Properties predicted by machine learning

C18H26N4O10W2 (P-1) | ML-r2SCAN + spin-orbit coupling | valence-band spin-splitting constant: 0.0000 eV Å